# A fitted model's guesses for known or invented materials

Crystal, Space group, System, Method, Result
Pt, Fm-3m, dilute V solute, ML-r2SCAN, heat of solution with respect to the pure elemental solute -2.62 eV
trigonal NaCuI2, #156, (11-20) facet, ML-r2SCAN+rVV10, E_vac − E_VBM 4.87 eV
monolayer Bi2Te3 on NiAl(110), -, -, ML-r2SCAN+rVV10, unrelaxed work of separation W_sep 1.00 J/m^2
tetragonal ScZn2Ge, #139, -, ML-r2SCAN, ħω_p 5.71 eV